amorphous Zn50S30Ga12Sn8 oxide by ML-DFT (r2SCAN) (remark: a learned potential made the glass) => static dielectric constant ε0 9.6
a-Al0.64La0.36Ox by ML-DFT (r2SCAN) (remark: a learned potential made the glass) => static dielectric constant ε0 14.6
a-Hf0.81Al0.08Ta0.07Zr0.04O1.99 by ML-DFT (r2SCAN) (remark: a learned potential made the glass) => static dielectric constant ε0 18.8
amorphous Al65Hf35 oxide by ML-DFT (r2SCAN) (remark: a learned potential made the glass) => static dielectric constant ε0 12.3
a-Se0.76As0.21Ge0.03 by ML-DFT (r2SCAN) (remark: a learned potential made the glass) => static dielectric constant ε0 9.6
amorphous Si74Ge26 oxynitride with 19% N by ML-DFT (r2SCAN) (remark: a learned potential made the glass) => static dielectric constant ε0 5.20
a-La0.48Ta0.42Ti0.1O1.97 by ML-DFT (r2SCAN) (remark: a learned potential made the glass) => static dielectric constant ε0 21.5
a-Te0.3Hf0.29Zn0.26B0.15O1.67 by ML-DFT (r2SCAN) (remark: a learned potential made the glass) => static dielectric constant ε0 14.7
a-Zn0.61In0.18Ge0.15Sn0.06O1.3 by ML-DFT (r2SCAN) (remark: a learned potential made the glass) => static dielectric constant ε0 13.1
amorphous Hf56Ge44 oxide by ML-DFT (r2SCAN) (remark: a learned potential made the glass) => static dielectric constant ε0 13.1
a-Se0.58Ge0.27Ti0.15 by ML-DFT (r2SCAN) (remark: a learned potential made the glass) => static dielectric constant ε0 15.4
amorphous Ge13Te65S22 by ML-DFT (r2SCAN) (remark: a learned potential made the glass) => static dielectric constant ε0 24.3
a-Bi0.54Pb0.28Ba0.18O1.27 by ML-DFT (r2SCAN) (remark: a learned potential made the glass) => static dielectric constant ε0 18.1
amorphous Sb24Ge12Se50Te14 by ML-DFT (r2SCAN) (remark: a learned potential made the glass) => static dielectric constant ε0 19.6
a-B0.71Mg0.22Y0.07O1.39 by ML-DFT (r2SCAN) (remark: a learned potential made the glass) => static dielectric constant ε0 6.16
a-In0.55B0.37P0.08O1.58 by ML-DFT (r2SCAN) (remark: a learned potential made the glass) => static dielectric constant ε0 10.7
amorphous Sn0.66Fe0.26Ga0.08 alloy by ML-DFT (r2SCAN) (remark: a learned potential made the glass) => static dielectric constant ε0 23.8
a-SnZnOx (Sn:Zn = 51:49) by ML-DFT (r2SCAN) (remark: a learned potential made the glass) => static dielectric constant ε0 14.6
a-Mo0.54B0.36H0.1 (mass density 2.559 g cm⁻³) by ML-DFT (r2SCAN) (remark: a learned potential made the glass) => static dielectric constant ε0 16.3
amorphous Ge36Si13As51 by ML-DFT (r2SCAN) (remark: a learned potential made the glass) => static dielectric constant ε0 18.1
amorphous silicon germanium oxynitride (Si0.89Ge0.11O1.714N0.19) by ML-DFT (r2SCAN) (remark: a learned potential made the glass) => static dielectric constant ε0 4.39
a-Se0.37Ge0.32Te0.31 by ML-DFT (r2SCAN) (remark: a learned potential made the glass) => static dielectric constant ε0 14.6
a-La0.84Ta0.16O1.66 by ML-DFT (r2SCAN) (remark: a learned potential made the glass) => static dielectric constant ε0 25.7
amorphous Ag69Zn18Sn13 oxide by ML-DFT (r2SCAN) (remark: a learned potential made the glass) => static dielectric constant ε0 16.4
amorphous La45Zr43Ni12 oxide by ML-DFT (r2SCAN) (remark: a learned potential made the glass) => static dielectric constant ε0 24.0
a-Sn0.86Ge0.14Ox by ML-DFT (r2SCAN) (remark: a learned potential made the glass) => static dielectric constant ε0 14.1
a-Nb0.36Al0.28Ba0.24Ge0.12O1.8 by ML-DFT (r2SCAN) (remark: a learned potential made the glass) => static dielectric constant ε0 12.9
a-Se0.45Ge0.4In0.15 by ML-DFT (r2SCAN) (remark: a learned potential made the glass) => static dielectric constant ε0 25.0
a-Zr0.53Al0.47O1.77 by ML-DFT (r2SCAN) (remark: a learned potential made the glass) => static dielectric constant ε0 16.8
a-Zr0.4Ta0.25Hf0.23Nb0.12O2.19 by ML-DFT (r2SCAN) (remark: a learned potential made the glass) => static dielectric constant ε0 21.1
a-Zr0.48Ta0.36Si0.08Nb0.08O2.22 by ML-DFT (r2SCAN) (remark: a learned potential made the glass) => static dielectric constant ε0 19.3
amorphous silicon magnesium oxynitride (Si0.9Mg0.1O0.76N0.76) by ML-DFT (r2SCAN) (remark: a learned potential made the glass) => static dielectric constant ε0 6.89